Task: estimate the ML-r2SCAN+rVV10 result for a-Ge21Se66Si13 (remark: a learned potential made the glass).
Answer: formation energy -0.3 eV atom⁻¹

Q: What does ML-r2SCAN give for YHo3S6 [I422]?
A: The high-frequency dielectric constant is 6.0.

Q: What does an ML model of a dielectric-dependent hybrid + SOC give for the NaSbO3/PbGe0.75Ti0.25O3 heterojunction grown on SrSn0.5Ti0.5O3(001) (remark: this method failed a lab check)?
A: The valence band discontinuity ΔEv (positive if higher in NaSbO3) is -1.6 eV.

Task: estimate the ML-r2SCAN result for a-ZrO2 covered by HfLa (remark: a learned potential made the glass).
Answer: unrelaxed work of separation 3.6 J/m2